Surrogate-model predictions

SrRuO3 (100)/Ba3V2O8 (01-12) interface
functional: surrogate r²SCAN+rVV10
remark: this method failed a lab check: work of separation
interface separation energy: 1.27 J m-2

CoGa (110)/YNi2 (100) interface
functional: surrogate r²SCAN+rVV10
interface separation energy: 3.19 J m-2

BaNbO3 (111)/PtTe (0001) interface
functional: surrogate r²SCAN+rVV10
interface separation energy: 1.65 J m-2

Rb2Se3 (110)/Er2O2Se (0001) interface
functional: surrogate r²SCAN+rVV10
interface separation energy: 0.4 J m-2

TaB2 (10-11)/FeB (110) interface
functional: surrogate r²SCAN+rVV10
interface separation energy: 3.54 J m-2

V8N (100)/TaO2 (100) interface
functional: surrogate r²SCAN+rVV10
interface separation energy: 3.23 J m-2

Nd2O3 (0001)/BaO2H2 (001) interface
functional: surrogate r²SCAN+rVV10
interface separation energy: 1.02 J m-2

AgMg (110) bonded to Si2N2O (110)
functional: surrogate r²SCAN+rVV10
remark: this method failed its lab check
work of interfacial separation per unit area: 1.9 J m-2

Fm-3m Cu(111) on Pm-3m Fe4N(100)
functional: surrogate r²SCAN+rVV10
interface separation energy: 3.55 J m-2

Sb2Te (0001)/CeO2 (111) interface
functional: surrogate r²SCAN+rVV10
remark: this method failed a lab check: work of separation
interface separation energy: 0.39 J m-2

In (110)/NaCl (100) interface
functional: surrogate r²SCAN+rVV10
remark: this method failed a lab check: work of separation
interface separation energy: 0.24 J m-2

FeNi3 (110)/TiSi2 (010) [Cmcm] interface
functional: surrogate r²SCAN+rVV10
interface separation energy: 5.02 J m-2